YRuPdSn₂ (space group I-4m2)
functional: ML-r²SCAN
ε″ (interband, 5 eV): 8.02

BeFePd₄ (space group Cmmm)
functional: ML-r²SCAN
ε″ (interband, 5 eV): 5.61